Surrogate-model predictions

According to ML-r²SCAN+rVV10, CoGa(110) [Pm-3m] covered by VTc(110) [Pm-3m] has a work of separation W_sep of 4.33 J m-2. According to ML-r²SCAN+rVV10, LaZn(110) [Pm-3m] covered by HfIr3(111) [Pm-3m] has a work of separation W_sep of 3.51 J m-2. At the ML-r²SCAN+rVV10 level, ZrMo2(111) [Fd-3m] covered by Bi(01-12) [R-3m] shows a work of separation W_sep of 3.01 J m-2. At the ML-r²SCAN+rVV10 level, ScAl3N4(010) [Cm] [wurtzite (11-20)] covered by ScAl3(111) [Pm-3m] (remark: this method failed a lab check: work of separation) shows a work of separation W_sep of 1.8 J m-2. At the ML-r²SCAN+rVV10 level, Sr2Ge(100) [Pnma] covered by CrB(111) [Cmcm] (remark: this method failed a lab check: work of separation) shows a work of separation W_sep of 1.52 J m-2. At the ML-r²SCAN+rVV10 level, TlSbTe2(11-20) [R-3m] covered by ZrRu(110) [Pm-3m] (remark: this method failed a lab check: work of separation) shows a work of separation W_sep of 2.08 J m-2. According to ML-r²SCAN+rVV10, PdSe2(001) [Pbca] covered by MgS(100) [Fm-3m] has a work of separation W_sep of 0.31 J m-2. At the ML-r²SCAN+rVV10 level, MnIr(101) [P4/mmm] covered by ZrMo2(111) [Fd-3m] shows a work of separation W_sep of 4.88 J m-2. At the ML-r²SCAN+rVV10 level, Ca2SiO4(010) [Pnma] covered by OsP2(010) [Pnnm] shows a work of separation W_sep of 0.86 J m-2. According to ML-r²SCAN+rVV10, MoN(0001) (δ-MoN structure) with a Be(0001) overlayer (remark: this method has passed no lab check, and failed one on pairs that react) has a work of separation W_sep of 3.68 J m-2. According to ML-r²SCAN+rVV10, I4/mmm SrGa4(103) on P212121 BaGeO3(001) (remark: this method failed a lab check: work of separation) has a work of separation W_sep of 0.69 J m-2. At the ML-r²SCAN+rVV10 level, BaMg2Sb2(0001) [P-3m1] covered by KErTe2(10-11) [R-3m] shows a work of separation W_sep of 0.39 J m-2. At the ML-r²SCAN+rVV10 level, Sr3As4(010) [Fdd2] covered by Pt2Si(112) [I4/mmm] (remark: this method failed a lab check: work of separation) shows a work of separation W_sep of 1.53 J m-2. According to ML-r²SCAN+rVV10, Ta-terminated TaN(10−12) (tungsten carbide structure) with a CoAl(110) overlayer (remark: this method has passed no lab check, and failed one on pairs that react) has a work of separation W_sep of 3.72 J m-2. At the ML-r²SCAN+rVV10 level, AgCoO2(0001) [P6_3/mmc] covered by WC(11-20) [P-6m2] (remark: this method failed a lab check: work of separation) shows a work of separation W_sep of 2.71 J m-2. At the ML-r²SCAN+rVV10 level, Pa-3 ZnSe2(100) on Fm-3m PbTe(100) shows a work of separation W_sep of 0.6 J m-2. According to ML-r²SCAN+rVV10, SnO2(100) [P4_2/mnm] covered by BaBr2(101) [Pnma] has a work of separation W_sep of 0.64 J m-2. According to ML-r²SCAN+rVV10, CuInO2(01-12) [R-3m] covered by Sn(100) [I4_1/amd] (remark: this method failed a lab check: work of separation) has a work of separation W_sep of 1.02 J m-2. According to ML-r²SCAN+rVV10, InI(111) [Cmcm] covered by Zr2Ni(101) [I4/mcm] (remark: this method failed a lab check: work of separation) has a work of separation W_sep of 1.77 J m-2. According to ML-r²SCAN+rVV10, Fd-3m ScNi2(110) on P42/mnm MoO2(100) has a work of separation W_sep of 2.76 J m-2. At the ML-r²SCAN+rVV10 level, Cu2O(111) [Pn-3m] covered by Sc2O2S(0001) [P6_3/mmc] shows a work of separation W_sep of 1.08 J m-2. According to ML-r²SCAN+rVV10, V2AlC(10-10) [P6_3/mmc] covered by Os(10-10) [P6_3/mmc] has a work of separation W_sep of 3.64 J m-2. At the ML-r²SCAN+rVV10 level, TiB2(0001) [P6/mmm] covered by ZrGe(001) [Pnma] shows a work of separation W_sep of 3.99 J m-2. According to ML-r²SCAN+rVV10, Nb2AlC(0001) [P6_3/mmc] covered by Nb6C5(11-1) [C2/m] has a work of separation W_sep of 4.23 J m-2. According to ML-r²SCAN+rVV10, Sn-terminated CaSnO3(010) (orthorhombic perovskite structure) with a V(110) overlayer (remark: this method failed a lab check: a work of adhesion's change between two substrates) has a work of separation W_sep of 4.72 J m-2. At the ML-r²SCAN+rVV10 level, Sb2S3(101) [Pnma] covered by TmMg(110) [Pm-3m] (remark: this method failed a lab check: work of separation) shows a work of separation W_sep of 2.66 J m-2. According to ML-r²SCAN+rVV10, MgF2(110) [P4_2/mnm] covered by TiTc(110) [Pm-3m] (remark: this method failed a lab check: work of separation) has a work of separation W_sep of 0.76 J m-2. At the ML-r²SCAN+rVV10 level, SiC(110) (zinc blende structure) with a W(110) overlayer (remark: this method failed its lab check) shows a work of separation W_sep of 4.02 J m-2. At the ML-r²SCAN+rVV10 level, NbO(100) [Pm-3m] covered by Zr2Si(001) [I4/mcm] shows a work of separation W_sep of 4.3 J m-2. According to ML-r²SCAN+rVV10, Fm-3m Rb2Se(110) on P63/mmc LiO(0001) has a work of separation W_sep of 0.97 J m-2. According to ML-r²SCAN+rVV10, LaSn3(100) [Pm-3m] covered by V3Ge(100) [Pm-3n] has a work of separation W_sep of 3.08 J m-2. At the ML-r²SCAN+rVV10 level, Pt2Ge3(201) [Pnma] covered by NiSi(001) [Pnma] shows a work of separation W_sep of 2.41 J m-2.